Predictions of a model fitted to DFT for possibly hypothetical materials (not calculations).

Calculations on In/Sm site exchange in Sm4In3Co2 [No. 10] (charge: 0) with ML-DFT (r2SCAN) yield an energy required to interchange two atoms on nearby lattice sites of 1.5 eV.

With ML-DFT (r2SCAN), we obtain for a pair of Co_Si and Si_Co antisite defects in CoSi (cobalt monosilicide) [No. 221] (charge: 0) an energy required to interchange two atoms on nearby lattice sites of 2.5 eV.

With ML-DFT (r2SCAN), we obtain for a pair of W_Lu and Lu_W antisite defects in Lu2W3O12 (lutetium tungstate) [No. 167] (charge: 0) an energy required to interchange two atoms on nearby lattice sites of 5.1 eV.

With ML-DFT (r2SCAN), we obtain for a pair of Al_Re and Re_Al antisite defects in YReAl [No. 74] (charge: 0) an energy required to interchange two atoms on nearby lattice sites of 0.7 eV.

Calculations on the W–V exchange defect in WV2 [No. 227] (charge: 0) with ML-DFT (r2SCAN) yield an energy required to interchange two atoms on nearby lattice sites of 1.0 eV.

With ML-DFT (r2SCAN), we obtain for a pair of Ga_Ag and Ag_Ga antisite defects in Ag6InGa2 [No. 2] (charge: 0) an energy required to interchange two atoms on nearby lattice sites of 0.2 eV.

With ML-DFT (r2SCAN), we obtain for a pair of Ac_As and As_Ac antisite defects in Ac4AsS3 [No. 65] (charge: 0) an energy required to interchange two atoms on nearby lattice sites of 6.4 eV.

With ML-r²SCAN+rVV10, we obtain for a pair of In_Te and Te_In antisite defects in In2TeO4 [No. 87] (charge: 0) an energy required to interchange two atoms on nearby lattice sites of 2.0 eV.

With ML-DFT (r2SCAN), we obtain for B and Nb on each other's sites in Nb2AlB6 [P6/mmm] (charge: 0) an energy required to interchange two atoms on nearby lattice sites of 6.6 eV.

Calculations on a pair of Al_Ta and Ta_Al antisite defects in Ba2AlTaO6 (barium aluminum tantalate) [No. 225] (charge: 0) with ML-DFT (r2SCAN) yield an energy required to interchange two atoms on nearby lattice sites of 1.4 eV.

With ML-DFT (r2SCAN), we obtain for a pair of Al_Hf and Hf_Al antisite defects in Hf3Al2N [No. 213] (charge: 0) an energy required to interchange two atoms on nearby lattice sites of 2.6 eV.

With ML-DFT (r2SCAN), we obtain for a pair of N_C and C_N antisite defects in C12H18CdN2O6 [No. 15] (charge: 0) an energy required to interchange two atoms on nearby lattice sites of 0.4 eV.

Calculations on a pair of Zr_Y and Y_Zr antisite defects in Y4Zr3O12 [No. 2] (charge: 0) with ML-DFT (r2SCAN) yield an energy required to interchange two atoms on nearby lattice sites of 0.2 eV.

Calculations on a pair of Bi_Ca and Ca_Bi antisite defects in CaBi [No. 225] (charge: 0) with ML-r²SCAN+rVV10 yield an energy required to interchange two atoms on nearby lattice sites of 3.6 eV.

Calculations on a pair of Ca_La and La_Ca antisite defects in CaLa2MnO6 [No. 148] (charge: 0) with ML-DFT (r2SCAN) yield an energy required to interchange two atoms on nearby lattice sites of 1.1 eV.

Calculations on a pair of Ti_Y and Y_Ti antisite defects in Y3Ti [No. 62] (charge: 0) with ML-DFT (r2SCAN) yield an energy required to interchange two atoms on nearby lattice sites of 1.1 eV.